Predictions of a model fitted to DFT (not calculations).

## rhombohedral PtPd$_3$Se$_8$ in R$\bar{3}$m, No. 166
ML-r2SCAN+rVV10 results
estimated electronic band gap: 0.00 eV

## (01$\bar{1}$4) trigonal Ti$_2$Hf$_2$Li$_2$O$_9$ surface in P$\bar{3}$c1, No. 165
an ML model of the study of adsorption in HSE06 (starting from r2SCAN's structures) results
E$_{ads}$(F) from HSE06: 0.83 eV

## amorphous Ge76Zn24 oxide
ML-r2SCAN+rVV10 results
remark: a learned potential made the glass
energy of formation: -1.69 eV atom⁻¹

## trigonal Sc$_2$Cd$_2$Hf$_8$C$_5$ in P3m1, No. 156
ML-r2SCAN results
ΔH$_f$: -0.74 eV atom⁻¹

## cubic BeMg$_{15}$S$_{16}$ in I$\bar{4}$3m, No. 217, neutral V$_{Mg}$, Mg-rich limit
ML-r2SCAN+rVV10 results
formation enthalpy: 6.27 eV

## RbSb2 in C2/m, C on Sb's site
ML-HSE06 results
remark: further charges may be stable
trap level E$_t$ − E$_v$ (0/+1): 0.13 eV

## amorphous Fe55P23C9B13
ML-r2SCAN results
remark: a learned potential made the glass; the modulus is about 15% above a fully relaxed glass's
Young modulus: 163 GPa

## TiSi2-type RuAl$_2$(001)/hexagonal InGaO$_3$(11$\bar{2}$0) interface
ML-r2SCAN+rVV10 with HSE06 band edges results
band offset VBM(RuAl$_2$) − VBM(InGaO$_3$): 3.57 eV

## YRh2Bi2 in Pmmn
ML-r2SCAN results
ω$_p$: 3.58 eV

## La4RuGa in C2/c, La and Ru on each other's sites, charge: 0
ML-r2SCAN results
formation energy of a close antisite pair: 2.25 eV

## Co$_3$Ti on ZrO$_2$, with 4.5 interfacial O atoms per nm²
ML-r2SCAN results
remark: a learned potential made the glass; this method failed a lab check
EWF: 4.26 eV

## rhombohedral Ac$_2$HgP$_2$Pb$_2$O$_{11}$ in R$\bar{3}$, No. 148
ML-HSE06 results
estimated electronic band gap: 3.60 eV